orthorhombic CsSe(O2)2NF (No. 19) | ML-r2SCAN | estimated direct gap Eg^dir 3.69 eV
Tl3AgSe2 (P21/c) | ML-r²SCAN+rVV10 | estimated direct gap Eg^dir 0.87 eV
tetragonal BaLaNiRuO6 (No. 82) | ML-HSE06 | estimated direct gap Eg^dir 2.58 eV
monoclinic BaZnB12O8N8 (No. 5) | ML-HSE06 | estimated direct gap Eg^dir 5.62 eV
hexagonal Li8TiS6 (No. 185) | ML-HSE06 | estimated direct gap Eg^dir 3.45 eV
tetragonal NiLiNbO4 (No. 82) | ML-HSE06 | estimated direct gap Eg^dir 4.70 eV
NaVN2 (I-42d) | ML-HSEsol | estimated direct gap Eg^dir 2.46 eV
monoclinic BaSiN2 (No. 15) | ML-r2SCAN | estimated direct gap Eg^dir 3.07 eV
LaInS3 (Pna21) | ML-HSEsol | estimated direct gap Eg^dir 2.68 eV
C16H16Cl2Se2O3 (P-1) | ML-r²SCAN+rVV10 | estimated direct gap Eg^dir 2.59 eV
monoclinic K2Mg3H8 (No. 12) | ML-r2SCAN | estimated direct gap Eg^dir 4.22 eV
tetragonal MgGaBrF4 (No. 130) | ML-HSE06 | estimated direct gap Eg^dir 4.81 eV
O10H12Br4CoB2 (P-1) | ML-r²SCAN+rVV10 | estimated direct gap Eg^dir 2.27 eV
orthorhombic BaScAl3O7 (No. 35) | ML-HSE06 | estimated direct gap Eg^dir 6.32 eV
monoclinic Rb2WBr4F2 (No. 12) | ML-HSE06 | estimated direct gap Eg^dir 1.95 eV
triclinic Fr4Cs2Li3P3S12 (No. 2) | ML-r²SCANh | estimated direct gap Eg^dir 3.72 eV